Estimated by a model fitted to DFT

Cu(001)/cubic perovskite-type SrMoO3(110) by ML-predicted r2SCAN+rVV10 (remark: this method has passed no lab check, and failed one on pairs that react) => separation work 1.46 J/m2
cubic YbHg(100)/orthorhombic Zr3AlN(021) interface by ML-predicted r2SCAN+rVV10 => ideal work of separation (W_sep) 2.52 J/m2
CoAl(110)/rock salt-type ScN(001) by ML-predicted r2SCAN+rVV10 (remark: this method failed its lab check) => separation work 1.66 J/m2
Al(111)/HfO2(110) (polar orthorhombic hafnia type) by ML-predicted r2SCAN+rVV10 (remark: this method failed a lab check: a work of adhesion's change between two substrates) => separation work 1.38 J/m2
Ru(0001)/MnP-type PdSi(011) by ML-predicted r2SCAN+rVV10 (remark: this method has passed no lab check, and failed one on pairs that react) => separation work 3.87 J/m2
Os(0001)/andalusite-type Al2SiO5(001) by ML-predicted r2SCAN+rVV10 (remark: this method failed a lab check: a work of adhesion's change between two substrates) => separation work 1.23 J/m2
tetragonal CuAu(101)/tetragonal Ba2Nb5O9(001) interface by ML-predicted r2SCAN+rVV10 => ideal work of separation (W_sep) 1.48 J/m2
perovskite KMgH3(110)/half-Heusler VFeSb(110) interface by ML-predicted r2SCAN+rVV10 => ideal work of separation (W_sep) 2.01 J/m2
tetragonal Y2BiO2(001)/cubic ScSe(100) interface by ML-predicted r2SCAN+rVV10 => ideal work of separation (W_sep) 1.36 J/m2
CoAl(110)/molybdite-type MoO3(100) by ML-predicted r2SCAN+rVV10 (remark: this method failed a lab check: a work of adhesion's change between two substrates) => separation work 1.54 J/m2
Pmmn Cu3Sn(001) on R-3m Ca2PI(0001) by ML-predicted r2SCAN+rVV10 (remark: this method failed a lab check: work of separation) => ideal work of separation (W_sep) 0.24 J/m2
hexagonal Ru7B3(10-10)/rhombohedral B(01-12) interface by ML-predicted r2SCAN+rVV10 (remark: this method failed a lab check: work of separation) => ideal work of separation (W_sep) 4.48 J/m2
α-Pt2Si(112)/perovskite LaLuO3(100) interface by ML-predicted r2SCAN+rVV10 (remark: this method failed a lab check: work of separation) => ideal work of separation (W_sep) 1.69 J/m2
TiAl(101) on ZrSi2(001) (C49 structure) by ML-predicted r2SCAN+rVV10 (remark: this method has passed no lab check, and failed one on pairs that react) => separation work 3.13 J/m2
P42/mnm IrO2(100) on Fm-3m PrN(100) by ML-predicted r2SCAN+rVV10 (remark: this method failed a lab check: work of separation) => ideal work of separation (W_sep) 2.46 J/m2
tetragonal Pt3Ge(101)/cubic Mo3Si(110) interface by ML-predicted r2SCAN+rVV10 => ideal work of separation (W_sep) 4.59 J/m2
bcc V(110)/L21 Co2FeSi(110) interface by ML-predicted r2SCAN+rVV10 => ideal work of separation (W_sep) 5.37 J/m2
cubic Laves phase ZrW2(110)/hexagonal Ti2AlC(0001) interface by ML-predicted r2SCAN+rVV10 => ideal work of separation (W_sep) 4.33 J/m2
orthorhombic Pd3Te2(010)/SiC(110) [F-43m] interface by ML-predicted r2SCAN+rVV10 (remark: this method failed a lab check: work of separation) => ideal work of separation (W_sep) 2.17 J/m2
hexagonal Si3N4(10-10)/orthorhombic RuP2(010) interface by ML-predicted r2SCAN+rVV10 => ideal work of separation (W_sep) 1.83 J/m2
Pnma BaI2(001) on Pca21 Bi2MoO6(100) by ML-predicted r2SCAN+rVV10 => ideal work of separation (W_sep) 0.7 J/m2
hexagonal Pd2Ge(10-10)/β′-TaRu(101) interface by ML-predicted r2SCAN+rVV10 => ideal work of separation (W_sep) 3.86 J/m2
Nb(110) on ZnO(11−20) (wurtzite structure) by ML-predicted r2SCAN+rVV10 (remark: this method failed a lab check: a work of adhesion's change between two substrates) => separation work 2.54 J/m2
P63/mmc Zn(10-10) on P-6m2 ZrTe(10-11) by ML-predicted r2SCAN+rVV10 => ideal work of separation (W_sep) 1.88 J/m2